ML-r²SCAN predicts that SrBiAlO$_{4}$ [P2$_{1}$2$_{1}$2$_{1}$] has a maximum clamped-film piezoelectric constant e$_{31}$,f of 0.342 C/m2.

ML-r²SCAN predicts that LaCa$_{2}$NbN$_{4}$ [Pmn2$_{1}$] has a maximum clamped-film piezoelectric constant e$_{31}$,f of 2.41 C/m2.

ML-r²SCAN+rVV10 and r²SCAN gives YKTeSe [P21] a maximum clamped-film piezoelectric constant e$_{31}$,f of 0.132 C/m2.

ML-r²SCAN gives Hf7SiO16 [F-43m] a maximum clamped-film piezoelectric constant e$_{31}$,f of 3.44 C/m2.

ML-r²SCAN gives CaHfGe2O7 [C2] a maximum clamped-film piezoelectric constant e$_{31}$,f of 1.52 C/m2.

ML-r²SCAN+U and HSE06 gives MnHgBiF$_{7}$ [P2$_{1}$2$_{1}$2$_{1}$] a maximum clamped-film piezoelectric constant e$_{31}$,f of 0.229 C/m2.

ML-r²SCAN+U gives ZnAs$_{2}$O$_{7}$ [P2$_{1}$] a maximum clamped-film piezoelectric constant e$_{31}$,f of 0.48 C/m2.

ML-r²SCAN predicts that Zr$_{2}$Pd$_{2}$InSb [I$\bar{4}$2d] has a maximum clamped-film piezoelectric constant e$_{31}$,f of 0.099 C/m2.

ML-r²SCAN gives AcLuAs$_{2}$O$_{8}$ [I$\bar{4}$m2] a maximum clamped-film piezoelectric constant e$_{31}$,f of 0.293 C/m2.

ML-r²SCAN+U and HSE06 gives BaNiF$_{5}$ [P2$_{1}$2$_{1}$2$_{1}$] a maximum clamped-film piezoelectric constant e$_{31}$,f of 0.106 C/m2.

ML-r²SCAN gives CuNa$_{2}$AlSe$_{4}$ [I$\bar{4}$2m] a maximum clamped-film piezoelectric constant e$_{31}$,f of 0.49 C/m2.

ML-r²SCAN+U and HSE06 gives MgTiF5 [P212121] a maximum clamped-film piezoelectric constant e$_{31}$,f of 0.073 C/m2.